MoSSe monolayer (S side down)/Cu$_3$Au(111) by ML-r²SCAN+rVV10 => unrelaxed work of separation W$_{sep}$ 0.85 J m⁻²
ZrS$_3$ monolayer/NbSe$_2$ by ML-r²SCAN+rVV10 => unrelaxed work of separation W$_{sep}$ 0.27 J m⁻²
MoTe$_2$ monolayer/VS$_2$ by ML-r²SCAN+rVV10 => unrelaxed work of separation W$_{sep}$ 0.35 J m⁻²
ZrSe$_2$ monolayer/Hf(0001) by ML-r²SCAN+rVV10 => unrelaxed work of separation W$_{sep}$ 2.40 J m⁻²
monolayer Sb2Te3 on Ag(110) by ML-r²SCAN+rVV10 => unrelaxed work of separation W$_{sep}$ 0.87 J m⁻²
monolayer WSSe (S side down) on Cu3Au(111) by ML-r²SCAN+rVV10 => unrelaxed work of separation W$_{sep}$ 0.72 J m⁻²
phosphorene monolayer/Ga(010) by ML-r²SCAN+rVV10 => unrelaxed work of separation W$_{sep}$ 1.14 J m⁻²
BiOBr monolayer/AuAl$_2$(111) by ML-r²SCAN+rVV10 => unrelaxed work of separation W$_{sep}$ 0.33 J m⁻²
BiOBr monolayer/HfSiS by ML-r²SCAN+rVV10 => unrelaxed work of separation W$_{sep}$ 0.23 J m⁻²
ZrSe$_2$ monolayer/Ta(111) by ML-r²SCAN+rVV10 => unrelaxed work of separation W$_{sep}$ 2.25 J m⁻²
SnS monolayer/Zr(10$\bar{1}$0) by ML-r²SCAN+rVV10 => unrelaxed work of separation W$_{sep}$ 4.87 J m⁻²
monolayer SnS2 on Cu(110) by ML-r²SCAN+rVV10 => unrelaxed work of separation W$_{sep}$ 4.36 J m⁻²
Sb$_2$Te$_3$ monolayer/TiSe$_2$ by ML-r²SCAN+rVV10 => unrelaxed work of separation W$_{sep}$ 0.27 J m⁻²
GeSe monolayer/Ti$_2$CCl$_2$ by ML-r²SCAN+rVV10 => unrelaxed work of separation W$_{sep}$ 0.27 J m⁻²
WS$_2$ monolayer/Nb$_2$CS$_2$ by ML-r²SCAN+rVV10 => unrelaxed work of separation W$_{sep}$ 0.33 J m⁻²
monolayer PtTe2 on NiTe2 by ML-r²SCAN+rVV10 => unrelaxed work of separation W$_{sep}$ 0.40 J m⁻²